CaSc2Pd4Ga (space group R-3m) by ML-r²SCAN => plasma energy 4.25 eV
tetragonal ordered Hf0.5Zr4.5Al (space group #123) by ML-r²SCAN => plasma energy 2.88 eV